Formula, Functional, Remark, Predicted band gap excluding tail states [eV]
a-As₂₂Ge₁₄S₄₆Te₁₈, ML-hybrid DFT (HSE06), a learned potential made the glass, 2.19